Within ML-r2SCAN with HSE06 band edges, Pd₂Ga on top of H-terminated diamond(111) (remark: this method failed a lab check) is found to have a ΦBn of 4.8 eV.